According to ML-r2SCAN+rVV10, ordered Mg0.25Cd0.75S (Pmn2_1, #31) (remark: without LO-TO splitting) has a highest zone-center phonon frequency of 349 cm⁻¹. According to ML-r2SCAN meta-GGA, C6H11NO3 (P2_1, #4) (remark: without LO-TO splitting) has a highest zone-center phonon frequency of 3244 cm⁻¹. At the ML-r2SCAN meta-GGA level, SrGe7P10 (P1, #1) (remark: without LO-TO splitting) shows a highest zone-center phonon frequency of 434 cm⁻¹. According to ML-r2SCAN meta-GGA, Li4Ge9O20 (C2, #5) (remark: without LO-TO splitting) has a highest zone-center phonon frequency of 926 cm⁻¹. At the ML-r2SCAN+U level, Rb3Co2F9 (C2) (remark: without LO-TO splitting) shows a highest zone-center phonon frequency of 573 cm⁻¹. At the ML-r2SCAN meta-GGA level, Ni3GaB (P63/mmc) (remark: without LO-TO splitting) shows a highest zone-center phonon frequency of 678 cm⁻¹. According to ML-r2SCAN+rVV10, CuH22C20BrN2O2 (C2/m, #12) (remark: without LO-TO splitting) has a highest zone-center phonon frequency of 3315 cm⁻¹. At the ML-r2SCAN meta-GGA level, RuB2 (Pmmn, #59) (remark: without LO-TO splitting) shows a highest zone-center phonon frequency of 848 cm⁻¹. At the ML-HSEsol level, AgScZrS4 (Imma, #74) (remark: without LO-TO splitting) shows a highest zone-center phonon frequency of 377 cm⁻¹. At the ML-r2SCAN meta-GGA level, Ag2HgSiS4 (Pmn21) (remark: without LO-TO splitting) shows a highest zone-center phonon frequency of 515 cm⁻¹. At the ML-r2SCAN meta-GGA level, Na3AlCr2S6 (C2/m) (remark: without LO-TO splitting) shows a highest zone-center phonon frequency of 371 cm⁻¹. At the ML-r2SCAN meta-GGA level, Ra2CaUMn2O9 (Fm-3m, #225) (remark: without LO-TO splitting) shows a highest zone-center phonon frequency of 703 cm⁻¹. According to ML-r2SCAN meta-GGA, La2CuZnSb2O2 (P-4m2) (remark: without LO-TO splitting) has a highest zone-center phonon frequency of 398 cm⁻¹. According to ML-r2SCAN+rVV10, KSrBr3 (Pnma, #62) (remark: without LO-TO splitting) has a highest zone-center phonon frequency of 170 cm⁻¹. At the ML-r2SCAN+U level, Mg32V7MoO40 (Fdd2, #43) (remark: without LO-TO splitting) shows a highest zone-center phonon frequency of 673 cm⁻¹. At the ML-HSEsol level, Cd4CoTe3S2 (Pnma, #62) (remark: without LO-TO splitting) shows a highest zone-center phonon frequency of 307 cm⁻¹. At the ML-r2SCAN+U level, ScGeO3 (R-3, #148) (remark: without LO-TO splitting) shows a highest zone-center phonon frequency of 726 cm⁻¹. According to ML-PBEsol+U, Sn2YbWO6 (P2_1/c, #14) (remark: without LO-TO splitting) has a highest zone-center phonon frequency of 758 cm⁻¹. At the ML-r2SCAN meta-GGA level, Ta4CP (C2/m) (remark: without LO-TO splitting) shows a highest zone-center phonon frequency of 631 cm⁻¹. According to ML-r2SCAN meta-GGA, TaB2 (P6/mmm, #191) (remark: without LO-TO splitting) has a highest zone-center phonon frequency of 797 cm⁻¹. According to ML-r2SCAN meta-GGA, MoSi63 (P-43m, #215) (remark: without LO-TO splitting) has a highest zone-center phonon frequency of 520 cm⁻¹. According to ML-r2SCAN+rVV10, ordered ZrSe0.5S2.5 (Pm, #6) (remark: without LO-TO splitting) has a highest zone-center phonon frequency of 516 cm⁻¹. According to ML-r2SCANh, Sr7PtSn8O24 (P4mm, #99) (remark: without LO-TO splitting) has a highest zone-center phonon frequency of 806 cm⁻¹. According to ML-r2SCAN+U, TiSbCO5 (Cmce) (remark: without LO-TO splitting) has a highest zone-center phonon frequency of 1630 cm⁻¹.